These calculated values have been blurred a little, so none is exact

Formula	Symmetry	Case	Functional	Remark	Result
La2O3	P-3m1	Pt migration by the interstitial mechanism, hexagonal, charge +2	approximate r2SCAN	-	migration barrier in the (0 0 1) plane 1.79 eV
Y3Al5O12	Ia-3d	vanadium hopping between interstitial positions, garnet, net charge +4, unpaired electrons: 1	approximate r2SCAN	In r2SCAN a form with the displaced host atom further from the guest, or the host further rearranged, lies up to 0.2 eV below the lowest compact form	barrier to long-range migration in three dimensions 1.24 eV
In2O3	Ia-3	Ti hopping between interstitial positions, bixbyite, net charge +4	approximate r2SCAN	In r2SCAN a form with the displaced host atom further from the guest, or the host further rearranged, lies up to 0.2 eV below the lowest compact form	barrier to long-range migration in three dimensions 1.48 eV
GaSb	F-43m	Ga-vacancy-assisted migration of Ga-site Al, zinc-blende, triply negative	approximate r2SCAN	-	barrier to long-range migration in three dimensions 1.36 eV
GaAs	F-43m	Ga-vacancy-assisted migration of Ga-site Zr, zinc-blende, doubly negative	approximate r2SCAN	-	barrier to long-range migration in three dimensions 2.15 eV
BN	F-43m	Co hopping between interstitial positions, zinc-blende, singly positive, unpaired electrons: 2	approximate HSE06	-	barrier to long-range migration in three dimensions 1.46 eV
LaAlO3	R-3c	Co hopping between interstitial positions, rhombohedral, singly positive	approximate HSE06	At the highest saddle the closed shell isn't the lowest electronic state; If the spin changes on the way, to 2 unpaired electrons, the barrier in r2SCAN could be as low as 1.99 eV; If the spin changes on the way, to 2 unpaired electrons, the barrier in HSE06 could be as low as 1.74 eV	energy barrier for migration along [1 2 -1] 3.18 eV
ZnS	F-43m	O hopping between interstitial positions, zinc-blende, net charge 0	approximate r2SCAN	-	barrier to long-range migration in three dimensions 1.57 eV